Task: estimate the ML-r2SCAN result for BaGe2Mg3 (C2/m).
Answer: interband ε2 at 3 eV 18

Task: estimate the ML-r2SCAN result for Li6PdZn5 (Cmmm).
Answer: interband ε2 at 3 eV 5.9

Q: What does ML-r2SCAN give for ordered CoAg2Sn0.5Ge0.5 (Pm)?
A: The interband ε2 at 3 eV is 13.

Task: estimate the ML-r2SCAN result for Ti8Ni3Bi2MoPd3 (P-3m1).
Answer: interband ε2 at 3 eV 19

Q: What does ML-r2SCAN give for Ag6CaIn2 (Immm)?
A: The interband ε2 at 3 eV is 5.3.

Q: What does ML-r2SCAN give for BaCa2Si6 (Immm)?
A: The interband ε2 at 3 eV is 13.

Task: estimate the ML-r2SCAN result for Au8Bi12Ca9Mn4Ni2 (R-3m).
Answer: interband ε2 at 3 eV 14

Q: What does ML-r2SCAN give for Ba4Pd3 (I4/m)?
A: The interband ε2 at 3 eV is 10.